To the reader: each result here is what a machine-learned model estimates the named functional would give, not a calculation or measurement. Some random noise has been added.

For the SiIn2V complex in Ge, the total complex binding energy (summed formation energies of the neutral constituents minus that of the neutral cluster) expected from surrogate HSE06 is 2.35 eV.
Our surrogate HSE06 estimate of the total neutral-cluster binding energy for the AsTe2V cluster in silicon is 7.5 eV.
Applied to substitutional Fe and Sc occupying one Si site on neighbouring sites in silicon, surrogate HSE06 gives the binding energy (separated minus paired, all defects neutral) as about 1.8 eV.
The table lists the surrogate HSE06 trap binding energy (last interstitial only, all species neutral, positive if trapped) for Ge (Fd-3m) containing O at an interstitial site attached to the vacancy-dopant cluster Se2V as 1.8 eV.
We consider the NV cluster in Ge (Fd-3m) with one H atom in an interstitial position attached, for which the surrogate HSE06 incremental binding energy (separate cluster and interstitial minus the combined complex, all neutral) is 2.4 eV.
The entry for the Cr-on-Si substitution and Se on the Si sublattice in adjacent positions in the Si lattice records the surrogate HSE06 pair binding energy (energy of the isolated neutral defects minus that of the neutral pair) as 2.2 eV.
Note on the Li_i defect paired with one Te atom in place of a host Ge atom at nearest-neighbour distance in germanium: defect-pair binding energy (all species neutral, positive for attraction) with surrogate HSE06 is 0.6 eV.
For a system consisting of substitutional O on the Si site as a nearest neighbour of Pt on the Ge sublattice in SiGe, the surrogate HSE06 defect-pair binding energy (all species neutral, positive for attraction) is about 1.60 eV.
For a defect pair in silicon with Pd occupying one Si site next to substitutional Cr, the surrogate HSE06 binding energy (energy released when two neutral defects form a neutral pair) is about 1.2 eV.
Entry for one Ta atom in an interstitial position attached to the BV cluster in silicon: surrogate HSE06 capture energy (drop in energy on adding one neutral interstitial to the neutral cluster) = 4.0 eV.
